Predictions of a model fitted to DFT for materials that may not exist (not calculations):

LaScO₃/CaZr₀.₇₅Sn₀.₂₅O₃ heterostructure (substrate: Sr₀.₅Pb₀.₅Hf₀.₅Sn₀.₅O₃(001)) | an ML model of a dielectric-dependent hybrid + SOC (remark: this method failed a lab check) | hole barrier from the first layer into the second: 0.6 eV
β-In₀.₂₅Ga₁.₇₅O₃/β-Al₀.₂₅In₀.₂₅Ga₁.₅O₃ heterostructure (substrate: β-Al₀.₅In₀.₅GaO₃(010)) | an ML model of a dielectric-dependent hybrid + SOC (remark: this method failed a lab check) | hole barrier from the first layer into the second: -0.1 eV
Sr₀.₅Pb₀.₅TiO₃/AgTaO₃ heterostructure (substrate: KTaO₃(001)) | an ML model of a dielectric-dependent hybrid + SOC (remark: this method failed a lab check) | hole barrier from the first layer into the second: 0.5 eV
K0.5Ag0.5TaO3/LaAl0.75Y0.25O3 on NdScO3(001) | an ML model of a dielectric-dependent hybrid + SOC (remark: this method failed a lab check) | hole barrier from the first layer into the second: 0.2 eV
β-Al₀.₇₅In₀.₅Ga₀.₇₅O₃/β-Al₁.₅Ga₀.₅O₃ heterostructure (substrate: β-Al₀.₂₅In₀.₂₅Ga₁.₅O₃(001)) | an ML model of a dielectric-dependent hybrid + SOC (remark: this method failed a lab check) | hole barrier from the first layer into the second: 0.4 eV
LaGaO₃/K₀.₅Ag₀.₅Ta₀.₅Nb₀.₅O₃ heterostructure (substrate: NdScO₃(001)) | an ML model of a dielectric-dependent hybrid + SOC (remark: this method failed a lab check) | hole barrier from the first layer into the second: -0.3 eV
Ba₀.₅Ca₀.₅Sn₀.₅Ti₀.₅O₃/Ba₀.₅Pb₀.₅HfO₃ heterostructure (substrate: LaScO₃(001)) | an ML model of a dielectric-dependent hybrid + SOC (remark: this method failed a lab check) | hole barrier from the first layer into the second: -0.8 eV
β-In₀.₂₅Ga₁.₇₅O₃/β-AlIn₀.₂₅Ga₀.₇₅O₃ heterostructure (substrate: β-Al₀.₂₅Ga₁.₇₅O₃(−201)) | an ML model of a dielectric-dependent hybrid + SOC (remark: this method failed a lab check) | hole barrier from the first layer into the second: 0.2 eV